Machine-learning estimates, not calculations

Q: What does ML-estimated HSE give for an O dopant on a N site next to an interstitial vanadium atom in BN (space group F$\bar{4}$3m, no. 216)?
A: The binding energy (positive if they attract) (Fermi level at the conduction band's bottom) is 2.14 eV.

Q: What does surrogate HSE06 give for one As atom in place of a host Ge atom paired with Mg occupying one Ge site at nearest-neighbour distance in quartz-type GeO2?
A: The binding energy, neutral complex from neutral partners is 4.08 eV.

Task: estimate the ML-estimated HSE06 result for a vacancy on the O sublattice paired with interstitial vanadium in alpha-aluminium oxide.
Answer: E_bind for V_O•• + vanadiumᵢ•• → (V_O–vanadiumᵢ)•••• (positive means attraction) -0.97 eV

Q: What does ML-HSE06 give for an interstitial Cr atom immediately neighbouring a single F interstitial in 4H-SiC?
A: The neutral complex dissociation energy is 3.51 eV.

Task: estimate the estimated HSE06 result for a nearest-neighbor pair of a vacant Mo site and a Ni_Mo substitution in 2H-MoS2.
Answer: pair binding energy for a Fermi level at the valence band's top 1.01 eV

Q: What does ML-HSE06 give for the Ag_Zn-P_Zn complex in wurtzite ZnO (space group P63mc)?
A: The binding energy (Fermi level at mid-gap) is 1.64 eV.

Task: estimate the ML-estimated HSE06 result for a Fe_Zr substitution paired with a K atom occupying a Hf site in HfZrO4 (space group Pc) (an ordered alloy).
Answer: binding energy at E_F = the conduction band's bottom -0.94 eV

Q: What does ML-estimated HSE06 give for the 1NN complex of the Zn-on-Ge substitution with Zn at a site normally held by Ge in SiGe, ordered as zinc blende (the real alloy is random)?
A: The pair binding energy (Zn_Ge(-2) + Zn_Ge(-2) + 3 h⁺ → Zn_Ge–Zn_Ge(-1)) is -0.17 eV.

Q: What does ML-estimated HSE06 give for C substituting for Ga adjacent to the C interstitial in wurtzite GaN?
A: The binding energy associated with C_Ga(+1) + C_i(0) → C_Ga–C_i(+1) is 2.98 eV.

Q: What does ML-predicted HSE06 give for the 1NN complex of the Be_i defect with substitutional Te on the O site in cuprite Cu2O?
A: The binding energy evaluated at mid-gap is 0.21 eV.

Task: estimate the ML-predicted HSE06 result for a complex of a Li atom occupying a Hf site and a N atom at an interstitial site in monoclinic HfO2.
Answer: pair binding energy (Li_Hf(-3) + N_i(+2) → Li_Hf–N_i(-1)) 3.16 eV

Q: What does surrogate HSE06 give for Sn on Zn's site next to Ti on Zn's site in zinc-blende ZnSe (space group F-43m)?
A: The charge-neutral pair binding energy is 0.25 eV.

Q: What does ML-HSE06 give for S on the Si site next to a Cr atom at an interstitial site in silicon?
A: The binding energy (positive if they attract) (S_Si(0) + Cr_i(0) → S_Si–Cr_i(0)) is 1.4 eV.

Q: What does ML-HSE06 give for a complex of calcium in place of one silicon atom and tin replacing a silicon atom in α-quartz SiO2 (space group P3221)?
A: The binding energy (Fermi level at the conduction band's bottom) is -1.54 eV.

Q: What does ML-HSE06 give for Y substituting for Al and P on the N sublattice on neighbouring sites in wurtzite AlN?
A: The stabilization energy of the pair in P_N(+2) + Y_Al(+1) → P_N–Y_Al(+3) is 0.95 eV.

Q: What does estimated HSE06 give for a nearest-neighbor pair of C substituting for Si and substitutional B on the Si sublattice in β-Si3N4 (space group P63/m)?
A: The binding energy associated with B_Si(0) + C_Si(0) → B_Si–C_Si(0) is 0.92 eV.

Task: estimate the estimated HSE06 result for a substitutional As dopant neighboring the vanadium interstitial in diamond-cubic germanium (space group Fd-3m).
Answer: association energy (> 0 is attractive) for As_Ge (q = +1) + vanadium_i (q = +1) -> (As_Ge-vanadium_i) (q = +2) -0.13 eV

Q: What does ML-estimated HSE06 give for the Ge_W-Ta_W complex in bulk 2H-WS2?
A: The binding energy in the neutral charge state is -0.07 eV.

Q: What does estimated HSE06 give for substitutional Ge on the Be site immediately neighbouring Ga substituting for Be in wurtzite BeO?
A: The E_B (neutral) is 0.74 eV.

Task: estimate the ML-HSE06 result for the 1NN complex of a single Nb atom replacing Ga with F at an interstitial site in monoclinic Ga2O3.
Answer: binding energy (positive if they attract) (Fermi level at the conduction band's bottom) 0.48 eV

Task: estimate the surrogate HSE06 result for the Si_O-V_Ti complex in rutile TiO2.
Answer: complex binding energy for total charge +2 3.79 eV

Q: What does surrogate HSE06 give for the Cl_As-Ga_B complex in cubic BAs (space group F-43m)?
A: The complex binding energy, Cl_As(+2) + Ga_B(0) → Cl_As–Ga_B(+2) is 0.44 eV.

Q: What does ML-HSE06 give for the first-neighbour pair formed by substitutional Y on the In site and one Be atom in place of a host In atom in bixbyite In2O3?
A: The Fermi-level-dependent binding energy at the host's own trapped hole's level is 0.37 eV.

Task: estimate the ML-HSE06 result for the Mo_Ce substitutional defect in the first coordination shell of Sc occupying one Ce site in fluorite CeO2.
Answer: defect-pair binding energy for Mo_Ce(+2) + Sc_Ce(-1) → Mo_Ce–Sc_Ce(+1) 0.6 eV